Values estimated by a neural network.

LaScCu2 in P63/mmc, (10-10) surface | ML-r2SCAN | surface energy 1.14 J/m²
a-In0.13Se0.27S0.6 | ML-r2SCAN+rVV10 (remark: a learned potential made the glass) | Young's modulus 16.7 GPa
tetragonal SbH4K5Mg4Sn5S17(100) surface in I-4m2, from the bulk band edges | ML-r2SCAN+rVV10 | ionization potential 5.52 eV
WGeO5 in C2/c | ML-HSE06 with spin-orbit coupling where it matters, over all directions | mean electron mass 0.98 electron masses
a-Ge0.18Si0.14Te0.59Se0.09 | ML-HSE06 (remark: a learned potential made the glass) | predicted gap without tail states 1.48 eV
monoclinic ScCsGeS3 in P21/m, at T = 300 K | ML-r2SCAN | isotopically pure lattice thermal conductivity 1.84 W/(m K)
Li3Sc2Cu2S11 in Cmcm, (131) surface | ML-r2SCAN | work function 5.28 eV
cubic Zr8Ba7KO24 in Pm-3m, neutral O monovacancy, O-rich regime | ML-r2SCAN | defect formation energy 0.23 eV
rhombohedral Ir3Cu3O8 in R-3m, neutral Cu monovacancy, Cu-rich regime | ML-r2SCAN | defect formation energy 0.95 eV
orthorhombic HfO2 (hafnium oxide) in Pnma, (011) face | ML-r2SCAN | ionization potential 7.28 eV
hexagonal CaV8SiPt3C3(0001) surface in P63/mmc | ML-r2SCAN | work function 3.30 eV
Dy3NiRu2Ga3 in P-62m | ML-r2SCAN | bulk modulus 113 GPa
amorphous silicon boron gallium oxynitride (B/(Si+B+Ga) = 0.23, Ga/(Si+B+Ga) = 0.13, N/(N+O) = 0.6) | ML-r2SCAN+rVV10 (remark: a learned potential made the glass) | formation energy -1.60 eV/atom
monoclinic SnCs2Te4(100) surface in C2/m | ML-r2SCAN+rVV10 | surface energy 0.21 J/m²
orthorhombic NiEuAs2 in Cmcm | ML-r2SCAN | energy of formation -0.87 eV per atom
monoclinic Zn2Li3SbO6 in C2/m, Pd substituting for Sb | ML-r2SCAN with HSE06 band edges (remark: further charges may be stable) | transition level above valence band (0/-1) 1.64 eV
Nb(110) in contact with MoO3(100) | ML-r2SCAN+rVV10 (remark: this method failed a lab check) | work of separation 3.78 J/m²
monoclinic CePbSr4O8(101) surface in P2/m, from the bulk band edges | ML-HSE06 | ionization potential 5.26 eV
rhombohedral GaLiRb2F6 in R-3m | ML-HSE06 | predicted band gap 8.99 eV
amorphous SiO2/HfO2 with an oxide layer of 75% Be and 25% Lu | ML-r2SCAN (remark: a learned potential made the glass; this method failed a lab check; the HfO2 is largely crystalline) | threshold shift -0.034 V
triclinic NpKH2Cl8 in P-1 | ML-r2SCAN+rVV10 | predicted band gap 1.12 eV
rhombohedral SnNd7Li4K3O16 in R3m | ML-HSE06 (remark: without LO-TO splitting) | top optical phonon 679 cm⁻¹
CaYNiTaO6 in P21 | ML-r2SCAN+U | hole mass 5.5 m_e
body-centered cubic ruthenium, dilute limit of Sb doping | ML-r2SCAN | heat of solution from its element 0.53 eV
tetragonal Zr4BN3 in I4/mmm | ML-r2SCAN+rVV10, from the Fermi surface | mean plasma frequency 5.23 eV
tetragonal Fe12Sc in I4/mmm | ML-r2SCAN | plasma frequency 4.00 eV
KTa0.5Sb0.5O3/KTa0.5Nb0.5O3 on SrZr0.25Sn0.75O3(001) | an ML model of a dielectric-dependent hybrid + spin-orbit coupling (remark: this method failed a lab check) | hole barrier from the first layer into the second -0.40 eV
amorphous Ge43Ga24S33 | ML-r2SCAN with HSE06's shift (remark: a learned potential made the glass; this method failed a lab check) | predicted Tauc gap 0.87 eV
Ca2Nb2O7 in C2/m, at 300 K | ML-r2SCAN | isotopically pure lattice thermal conductivity 4.8 W/(m K)
trigonal Ca3P6O6N8 in P-3 | ML-r2SCAN (remark: without LO-TO splitting) | top optical phonon 1241 cm⁻¹
cubic Co2FeZr6O5(111) surface in F-43m | ML-r2SCAN | surface energy 1.50 J/m²
Immm RbO(001) on Cc Cu2GeS3(010) | ML-r2SCAN+rVV10 (remark: this method failed a lab check) | work of separation 0.50 J/m²